The following values are all machine-learning estimates of the named functional's results, rather than calculations or measurements. Some random noise has been added.

For the pair binding energy (energy of the isolated neutral defects minus that of the neutral pair) for the 1NN complex of one Mo atom adsorbed on the sheet with the Pt adatom in monolayer MoTe2, the ML-predicted HSE06 value is about 1.1 eV.
The ML-predicted HSE06 prediction for the neutral complex binding energy of the first-neighbour pair formed by O on the As sublattice and substitutional N on the As site in BAs is 1.2 eV.
For the Cu interstitial directly beside Li at an interstitial site in polar orthorhombic HfO2, the defect binding energy (pair and separate parts all uncharged, positive means bound) at the ML-predicted HSE06 level of theory is about 1.0 eV.
Next is F occupying one O site next to N occupying one O site in rutile TiO2 (remark: all defects neutral), where ML-predicted HSE06 puts the pairwise binding energy at 1.95 eV.
The ML-predicted HSE06 result for the pair binding energy (neutral charge states, negative if unbound) of a single H adatom and C occupying one Se site in adjacent positions in the monolayer WSe2 lattice is about 2.9 eV.
In the ML-predicted HSE06 description of one Sn atom in place of a host W atom and vanadium on the W sublattice on neighbouring sites in monolayer WSe2 (remark: all defects neutral), the defect-defect binding energy is 0.8 eV.
Checked the ML-predicted HSE06 defect-pair binding energy (all species neutral, positive for attraction) for the nearest-neighbour pair of substitutional Bi on the Se site and the Pt-on-W substitution in monolayer WSe2 and got 1.4 eV.
The entry for an extra Zn atom between lattice sites directly beside one Al atom in place of a host Sc atom in bixbyite Sc2O3 (remark: all defects neutral) records the ML-predicted HSE06 binding energy as 1.59 eV.
